compound, space group, functional, gap slope with pressure [meV/GPa]
SrBiAlO5, "C2/c, #15", ML-r²SCAN, 65